- Zn6ScY2 (No. 191): ML-r²SCAN ħω_p 4.8 eV
- Cu3Rh2Sr3 (No. 63): ML-r²SCAN ħω_p 2.5 eV
- amorphous Ti40Si34Zr26 oxide: ML-r²SCAN (remark: a learned potential made the glass) DC dielectric constant 14
- a-SiTiAlOxNy (Si:Ti:Al = 81:11:8, O:N = 88:12): ML-r²SCAN (remark: a learned potential made the glass) formation energy -2.7 eV per atom
- SiO2/HfO2 (amorphous, oxide dipole layer with Zr/Mo = 75/25): ML-r²SCAN (remark: a learned potential made the glass; this method failed a lab check; the HfO2 is largely crystalline) threshold-voltage change (ΔV_TH) -0.14 V
- LaSrAsSe (No. 160), Zr_La, defect formation energy minimized over growth conditions: ML-r²SCAN+rVV10 with HSE06 band edges (remark: further charges may be stable) formation energy for E_F in the middle of the band gap 0.3 eV
- Au3InGa2 (P-3m1), (01-12) surface: ML-r²SCAN workfunction 4.4 eV
- BL CrO3 (SG #12): ML-r²SCAN+rVV10 (remark: this method failed a lab check) work of separation 0.28 J m-2
- CuZn on top of GaN (10-10): ML-r²SCAN interfacial energy 1.6 J m-2
- Ta(110) on Pd2Si(0001) (Fe2P structure): ML-r²SCAN+rVV10 (remark: this method failed a lab check) work of separation 3.9 J m-2
- GaPd2Pt2 (No. 71): ML-r²SCAN elastic shear modulus 49 GPa
- NpCsF4 (No. 129): ML-r²SCAN estimated E_g 1.6 eV
- I4/m Hf5Te4(110) on Pm-3m YAg(110), fit 4: ML-r²SCAN+rVV10 (remark: this method failed a lab check) work of separation 1.5 J m-2
- Ra4Ba2Si5TiO18 (No. 38): ML-r²SCAN ε_elec from r2SCAN 3.0
- Na2SrSiSe4 (I-42m), neutral Se vacancy, Se-rich: ML-r²SCAN E_f 2.9 eV
- amorphous In53Ge33Mo14 oxide: ML-r²SCAN (remark: a learned potential made the glass) DC dielectric constant 13
- YPdGa (Cmcm), (130) surface: ML-r²SCAN workfunction 3.6 eV
- In0.875Al0.125P/In0.6875Ga0.3125As0.5P0.5 on InP(001): ML-HSE06 + SOC (remark: this method failed a lab check) valence-band edge of In0.875Al0.125P above that of In0.6875Ga0.3125As0.5P0.5 -0.3 eV
- Dy14MgZrSe6S18 (C2), S migration by the vacancy mechanism, charge: -2, path: the easiest: ML-r²SCAN+rVV10 on a learned potential's paths E_m 1.8 eV
- Ba3Sr2Si2N6 (No. 12): ML-r²SCAN bulk modulus 77 GPa
- a-Zn0.52Si0.26In0.22O1.37: ML-r²SCAN (remark: a learned potential made the glass) DC dielectric constant 11
- Bi (0001) on top of LiNbO3 (11−20) (lithium niobate type): ML-r²SCAN+rVV10 (remark: this method failed a lab check) work of separation 0.3 J m-2
- CdPb2Se3 (No. 164), carriers: both: ML-HSE06 with spin-orbit coupling where it matters, averaged at 300 K, over all directions average hole effective mass (HSE06) 0.23 mₑ
- Cs2NaLaF6 (Fm-3m): ML-r²SCAN effective hole mass 7 mₑ